Output of a DFT surrogate for real and hypothetical materials:

Task: estimate the ML-DFT-r2SCAN result for strontium chromite (space group #146).
Answer: C44 78 GPa